Read every value below as a machine-learned estimate of what the stated method would give, not as a calculation or measurement. Some random noise has been added.

For the work of separation (relaxed, with the impurity staying on whichever surface gives the lower energy) of the Ru(0001)/B-terminated aluminium diboride-type ScB2(11-21) boundary decorated with Si at a dose of 6.4e14 cm^-2 (remark: this method has passed no lab check, and failed one on pairs that react), surrogate r²SCAN+rVV10 yields about 3.8 J/m².
Surrogate r²SCAN+rVV10 | an overlayer of TiN(001) on SiO2(0001) (quartz type) with Cl impurities at 6.8e14 cm⁻² at the buried interface (remark: this method failed a lab check: a work of adhesion's change between two substrates) | work of separation (relaxed, with the impurity staying on whichever surface gives the lower energy) | 0.4 J/m²
Our surrogate r²SCAN+rVV10 estimate of the film-substrate work of separation (including relaxation, with the impurity remaining on the surface where it is more stable) for an overlayer of Mo(110) on CrB-type NbB(010) with 3.6 atoms/nm² of F at the buried interface (remark: this method has passed no lab check, and failed one on pairs that react) is 3.0 J/m².
Next is Al3Sc(111) in contact with rhombohedral oxyfluoride-type YOF(0001) across an interface containing F at 2/3 monolayer coverage (remark: not checked against measurements), where surrogate r²SCAN puts the relaxed work of adhesion at 0.5 J/m².
Applied to Au(111) bonded to wolframite-type MgWO4(010) with S at 1/3 monolayer coverage in between (remark: this method failed a lab check: a work of adhesion's change between two substrates), surrogate r²SCAN+rVV10 gives the relaxed interfacial work of separation as about 0.5 J/m².
The interfacial work of separation for Cu(111) bonded to B-terminated aluminium diboride-type HfB2(0001) with 9.2e14 atoms/cm² of O in between (remark: this method has passed no lab check, and failed one on pairs that react), according to surrogate r²SCAN+rVV10, is 1.6 J/m².
Property: work of separation (relaxed, with the impurity staying on whichever surface gives the lower energy); system: the Ba(110)/CuAl2-type Ta2Si(112) stack with 4.6 atoms/nm² of C between the layers (remark: this method has passed no lab check, and failed one on pairs that react); surrogate r²SCAN+rVV10 value: 2.49 J/m².
For the relaxed separation work (lower of the values for leaving the impurity on the film or on the substrate) for In(101) in contact with Sr-terminated cubic perovskite-type SrVO3(001) across an interface containing Mn at 2.7 atoms per nm² (remark: not checked against measurements), the surrogate r²SCAN value is 0.5 J/m².
For the work of adhesion (energy per area to part the interface into relaxed surfaces, leaving the impurity where the energy is lower) of the Fe(110)-on-caesium chloride-type RuSi(110) interface carrying Cr impurities at 4.2e14 cm⁻² (remark: not checked against measurements), surrogate r²SCAN yields 4.29 J/m².
Surrogate r²SCAN separation energy per unit area (after relaxation, impurity kept on the side that minimizes the energy) for the TiN(001)/C-terminated ζ-Fe2N-type W2C(110) stack with 5.0 atoms of N per square nanometre between the layers (remark: not checked against measurements): about 1.2 J/m².
For the relaxed work of separation (impurity left on the energetically preferred surface) of the TiN(001)/rock salt-type MgO(110) interface with a sheet density of 4.0e14 H atoms per cm² (remark: not checked against measurements), surrogate r²SCAN yields about 1.1 J/m².
Within surrogate r²SCAN, the work of separation (relaxed, with the impurity staying on whichever surface gives the lower energy) for the interface between TiN(001) and Al-terminated 211 MAX-type V2AlC(0001) containing 1.0e15 Cl atoms per square centimetre (remark: not checked against measurements) comes to 0.37 J/m².
The table lists the surrogate r²SCAN relaxed separation energy per unit area for a film of Cr(110) on Pb-terminated tetragonal perovskite-type PbTiO3(100) with 1.2e15 S atoms per square centimetre at the interface (remark: not checked against measurements) as 0.0 J/m².
